# ML estimates for real and hypothetical materials (not simulated directly)

Sn2 Zn1 Zr1 (P4/nmm, #129)
functional: ML-DFT-r2SCAN
reflectance at 650 nm: 58.1 %

Ag1 Nb1 Ni1 Zn1 (P4mm, #99)
functional: ML-DFT-r2SCAN
reflectance at 650 nm: 61.6 %

Ni2 Ru1 Zr1 (P4/mmm, #123)
functional: ML-DFT-r2SCAN
reflectance at 650 nm: 57.1 %

Ca1 In3 Ir4 Pt4 Sc6 (P4/mmm, #123)
functional: ML-DFT-r2SCAN
reflectance at 650 nm: 56.0 %

In2Si2Bi3 (Cmmm)
functional: ML-r2SCAN+rVV10
reflectance at 650 nm: 76.3 %

Ag1 Pt1 Y1 (Imma, #74)
functional: ML-DFT-r2SCAN
reflectance at 650 nm: 53.6 %

LaZnAl4Pt2 (R-3m)
functional: ML-DFT-r2SCAN
reflectance at 650 nm: 55.6 %

Co1 Pt4 Zn1 (P4/mmm, #123)
functional: ML-DFT-r2SCAN
reflectance at 650 nm: 68.5 %

Sr2NiRh (R3m)
functional: ML-DFT-r2SCAN
reflectance at 650 nm: 44.9 %

Ba3 Bi8 Mo6 Rh3 Zr3 (P21/m, #11)
functional: ML-r2SCAN+rVV10
reflectance at 650 nm: 48.6 %

HfTi4Fe5 (P4/mmm)
functional: ML-DFT-r2SCAN
reflectance at 650 nm: 57.9 %

AlPtGe2 (P21/m)
functional: ML-DFT-r2SCAN
reflectance at 650 nm: 51.9 %

Co3 Ni7 Pt6 Sc9 Si9 Zr2 (P3m1, #156)
functional: ML-DFT-r2SCAN
reflectance at 650 nm: 49.5 %

Ir3 Pt1 (Pm-3m, #221)
functional: ML-DFT-r2SCAN
reflectance at 650 nm: 78.9 %

Ba4 Nb9 O18 Si1 (P4/mmm, #123)
functional: ML-DFT-r2SCAN
reflectance at 650 nm: 35.1 %

CaAu2In3 (Immm)
functional: ML-DFT-r2SCAN
reflectance at 650 nm: 71.6 %

Au12 Pd5 Si8 Ta5 (I-4, #82)
functional: ML-DFT-r2SCAN
reflectance at 650 nm: 53.5 %

Cr1 Mo1 Np1 (Imma, #74)
functional: ML-DFT-r2SCAN
reflectance at 650 nm: 62.6 %

Ga2 La1 Pt1 Rh1 (P4/nmm, #129)
functional: ML-DFT-r2SCAN
reflectance at 650 nm: 54.8 %

Ag9 Al3 Tm4 (P-3m1, #164)
functional: ML-DFT-r2SCAN
reflectance at 650 nm: 64.9 %

Ca5MgSn4 (C2/m)
functional: ML-DFT-r2SCAN
reflectance at 650 nm: 49.1 %

Au1 Co2 Hf5 (Pbam, #55)
functional: ML-DFT-r2SCAN
reflectance at 650 nm: 53.8 %

Ba3 Bi4 Sb2 Sr3 (Immm, #71)
functional: ML-r2SCAN+rVV10
reflectance at 650 nm: 37.7 %

Cu2 S1 Sb1 (P-6m2, #187)
functional: ML-DFT-r2SCAN
reflectance at 650 nm: 69.3 %

Mg3 Sn7 (C2/m, #12)
functional: ML-DFT-r2SCAN
reflectance at 650 nm: 83.4 %

Cr5 In2 Sn5 (P4/mmm, #123)
functional: ML-DFT-r2SCAN
reflectance at 650 nm: 60.0 %

Co1 In8 Sc2 (P4/mmm, #123)
functional: ML-DFT-r2SCAN
reflectance at 650 nm: 63.2 %

Mg1 N3 V4 (P63/mmc, #194)
functional: ML-DFT-r2SCAN
reflectance at 650 nm: 56.9 %

Ca2Pd3 (Immm)
functional: ML-DFT-r2SCAN
reflectance at 650 nm: 47.5 %

C1 Cr1 Ga1 Nb1 (P63mc, #186)
functional: ML-DFT-r2SCAN
reflectance at 650 nm: 51.0 %

As1 Pt6 Sb3 Sr1 (P-43m, #215)
functional: ML-DFT-r2SCAN
reflectance at 650 nm: 52.8 %

Al9 Pt6 Rh1 Sb4 Sr3 (P-4m2, #115)
functional: ML-DFT-r2SCAN
reflectance at 650 nm: 49.3 %